Approximate values from a learned model for real and hypothetical materials (not calculations):

ML-r²SCAN with HSE06 band edges run on ScGe/InGaAs2(001) interface (remark: this method failed a lab check) finished: electron barrier = -0.28 eV